Surrogate-model predictions

1. 3C-silicon carbide in F-43m, germanium-gold pair (Ge_Si–Au_C): estimated hybrid DFT (HSE06) (remark: shallow levels aren't counted) transition level above valence band (-1/-2) 2 eV
2. bixbyite indium sesquioxide in Ia-3, beryllium-arsenic pair (Be_In–As_O): surrogate hybrid DFT (HSE06) (remark: shallow levels aren't counted) transition level above valence band (+2/0) 2.24 eV
3. C in Fd-3m, Ga on C's site next to O on C's site: ML-predicted hybrid DFT (HSE06) (remark: shallow levels aren't counted) transition level above valence band (+1/0) 1.22 eV
4. o-hafnium dioxide in Pca2_1, yttrium-lutetium pair (Y_Hf–Lu_Hf): ML-estimated hybrid DFT (HSE06) (remark: shallow levels aren't counted) transition level above valence band (+1/0) 0.48 eV
5. zircon-type ZrSiO4, carbon-bromine pair (C_i–Br_O): surrogate hybrid DFT (HSE06) (remark: shallow levels aren't counted) transition level above valence band (+1/0) 3.96 eV
6. IGZO (InGaZnO4) in P2/m, sodium-selenium pair (Na_i–Se_O), ordered arrangement of the alloy atoms: surrogate hybrid DFT (HSE06) (remark: shallow levels aren't counted) transition level above valence band (+2/+1) 0.57 eV
7. HfSiO4 in I41/amd, B on Hf's site next to Na on Hf's site: ML-hybrid DFT (HSE06) (remark: shallow levels aren't counted) transition level above valence band (0/-1) 0.9 eV
8. alpha-aluminium oxide in R-3c, vanadium in an interstitial position adjacent to interstitial oxygen: surrogate hybrid DFT (HSE06) (remark: shallow levels aren't counted) transition level above valence band (+2/+1) 2.68 eV
9. β-silicon nitride, hydrogen-calcium pair (H_i–Ca_Si): estimated hybrid DFT (HSE06) (remark: shallow levels aren't counted) transition level above valence band (-1/-3) 4.9 eV
10. wurtzite ZnO in P63mc, interstitial Cl next to interstitial Cr: ML-estimated hybrid DFT (HSE06) (remark: shallow levels aren't counted) transition level above valence band (+2/+1) 1.72 eV
11. diamond cubic silicon in Fd-3m, lithium-palladium pair (Li_i–Pd_Si): estimated hybrid DFT (HSE06) (remark: shallow levels aren't counted) transition level above valence band (0/-1) 0.92 eV
12. beta-gallia in C2/m, yttrium-carbon pair (Y_Ga–C_O): surrogate hybrid DFT (HSE06) (remark: shallow levels aren't counted) transition level above valence band (-1/-2) 3.91 eV